Surrogate-model predictions

Q: What does ML-estimated r2SCAN+rVV10 give for hexagonal NbAu2(10-10)/cubic Fe4N(100)?
A: The ideal work of separation is 5.1 J/m2.

Task: estimate the ML-estimated r2SCAN+rVV10 result for P-3m1 CaO2H2(0001) on P42/m La2Pd2O5(110).
Answer: ideal work of separation 0.97 J/m2

Task: estimate the ML-estimated r2SCAN+rVV10 result for rhombohedral Sb2Te3(0001)/tetragonal SnO2(110).
Answer: ideal work of separation 0.4 J/m2

Q: What does ML-estimated r2SCAN+rVV10 give for trigonal Zr5Te6(11-20)/rhombohedral PtTe(0001)?
A: The ideal work of separation is 0.95 J/m2.

Task: estimate the ML-estimated r2SCAN+rVV10 result for I4/mmm Mn2Au(001) on I4/mmm Rb2CaH4(001) (remark: this method failed a lab check: work of separation).
Answer: ideal work of separation 0.57 J/m2

Task: estimate the ML-estimated r2SCAN+rVV10 result for Fm-3m Co2MnSi(110) on P4/nmm LaOF(101) (remark: this method failed a lab check: work of separation).
Answer: ideal work of separation 0.88 J/m2

Task: estimate the ML-estimated r2SCAN+rVV10 result for P21/c MoO2(010) on Fm-3m YSe(100).
Answer: ideal work of separation 1.94 J/m2

Q: What does ML-estimated r2SCAN+rVV10 give for orthorhombic Ir2Si(010)/A15 W(100)?
A: The ideal work of separation is 5.73 J/m2.

Q: What does ML-estimated r2SCAN+rVV10 give for K(110) on ZrO2(101) (tetragonal zirconia type) (remark: this method failed a lab check: a work of adhesion's change between two substrates)?
A: The ideal work of separation is 0.59 J/m2.

Q: What does ML-estimated r2SCAN+rVV10 give for trigonal MgBe2N2(0001)/monoclinic Ga4GeO8(20-1)?
A: The ideal work of separation is 0.92 J/m2.

Q: What does ML-estimated r2SCAN+rVV10 give for monoclinic Ba3P14(010)/trigonal La2O2Se(01-11)?
A: The ideal work of separation is 0.47 J/m2.

Task: estimate the ML-estimated r2SCAN+rVV10 result for rhombohedral TlBiTe2(0001)/trigonal HfSe2(0001).
Answer: ideal work of separation 0.27 J/m2

Task: estimate the ML-estimated r2SCAN+rVV10 result for P63/mmc La(0001) on Pm-3m TaIr3(100).
Answer: ideal work of separation 4.22 J/m2

Q: What does ML-estimated r2SCAN+rVV10 give for zircon GdVO4(110)/trigonal CaMg2N2(0001)?
A: The ideal work of separation is 1.07 J/m2.

Task: estimate the ML-estimated r2SCAN+rVV10 result for tetragonal Fe2B(101)/orthorhombic Hf3AlN(001).
Answer: ideal work of separation 3.92 J/m2

Task: estimate the ML-estimated r2SCAN+rVV10 result for cubic SrMg(111)/cubic PtAl(100).
Answer: ideal work of separation 2.23 J/m2

Q: What does ML-estimated r2SCAN+rVV10 give for cubic CsAu(100)/cubic InP(110)?
A: The ideal work of separation is 0.91 J/m2.

Task: estimate the ML-estimated r2SCAN+rVV10 result for Hf(0001) on rhombohedral trifluoride-structured AlF3(11−20) (remark: this method failed a lab check: a work of adhesion's change between two substrates).
Answer: ideal work of separation 1.13 J/m2

Task: estimate the ML-estimated r2SCAN+rVV10 result for RuAl(110) on rock salt-structured ZrN(001) (remark: this method has passed no lab check, and failed one on pairs that react).
Answer: ideal work of separation 3.02 J/m2

Q: What does ML-estimated r2SCAN+rVV10 give for rutile-type IrO2(100)/rock-salt NbN(100)?
A: The ideal work of separation is 3.78 J/m2.

Q: What does ML-estimated r2SCAN+rVV10 give for Ir(111) on Li3PO4(110) (lithiophosphate structure) (remark: this method failed a lab check: a work of adhesion's change between two substrates)?
A: The ideal work of separation is 0.71 J/m2.

Q: What does ML-estimated r2SCAN+rVV10 give for Pm-3n Nb3Au(111) on P-3m1 SrMg2Bi2(0001) (remark: this method failed a lab check: work of separation)?
A: The ideal work of separation is 1.95 J/m2.

Task: estimate the ML-estimated r2SCAN+rVV10 result for tetragonal Pt3Ge(112)/cubic AlP(110) (remark: this method failed a lab check: work of separation).
Answer: ideal work of separation 2.14 J/m2

Task: estimate the ML-estimated r2SCAN+rVV10 result for CrB-type NiB(010)/cubic PtSn2(110).
Answer: ideal work of separation 1.87 J/m2

Q: What does ML-estimated r2SCAN+rVV10 give for cubic CoAl(100)/face-centered cubic Pd(110)?
A: The ideal work of separation is 4.78 J/m2.

Q: What does ML-estimated r2SCAN+rVV10 give for In(101) on lithiophosphate-structured Li3PO4(010) (remark: this method failed a lab check: a work of adhesion's change between two substrates)?
A: The ideal work of separation is 0.35 J/m2.

Q: What does ML-estimated r2SCAN+rVV10 give for tetragonal Pt2Si(100)/layered perovskite Ca3Ti2O7(100) (remark: this method failed a lab check: work of separation)?
A: The ideal work of separation is 1.39 J/m2.

Task: estimate the ML-estimated r2SCAN+rVV10 result for I41/a SrMoO4(001) on Fm-3m LiBr(100).
Answer: ideal work of separation 0.73 J/m2

Task: estimate the ML-estimated r2SCAN+rVV10 result for trigonal Ag2BaS2(0001)/trigonal CaCd2P2(0001).
Answer: ideal work of separation 1.31 J/m2

Task: estimate the ML-estimated r2SCAN+rVV10 result for P63/mmc Pt2B(0001) on I-42m NiSi3P4(102) (remark: this method failed a lab check: work of separation).
Answer: ideal work of separation 2.88 J/m2

Task: estimate the ML-estimated r2SCAN+rVV10 result for hexagonal MoC(10-10)/ilmenite-type CaSnO3(0001) (remark: this method failed a lab check: work of separation).
Answer: ideal work of separation 0.69 J/m2

Q: What does ML-estimated r2SCAN+rVV10 give for P4/mmm MnPt(001) on P-4m2 AlInAs2(112) [zincblende (110)] (remark: this method failed a lab check: work of separation)?
A: The ideal work of separation is 2.2 J/m2.